Estimates for ideal, clean interfaces

surrogate r2SCAN+rVV10 gives the YSi(111)–NiAl(110) interface (remark: this method has passed no lab check, and failed one on pairs that react) a work of separation (WoS) of 2.25 J m-2.

surrogate r2SCAN+rVV10 gives a film of Hf$_3$Si$_2$(100) (P4/mbm) on ZrN(100) (Fm$\bar{3}$m) a work of interfacial separation of 2.71 J m-2.